Surrogate-model predictions (not calculations)

With ML-r²SCAN+rVV10, we obtain for P-3m1 PdTe2(0001) on Pm-3m MgAu(100) a Φ(PdTe2) − Φ(MgAu) of 0.61 eV.